At the ML-r²SCAN level, orthorhombic GdNb6Ru4O21 (Pnma) shows a ferromagnetic stabilization energy relative to the lowest competing magnetic order of 1 meV per magnetic atom.
At the ML-r2SCAN+rVV10 level, rhombohedral Zn3Mo4 (R-3m) shows a ⟨ωph⟩ of 182 1/cm.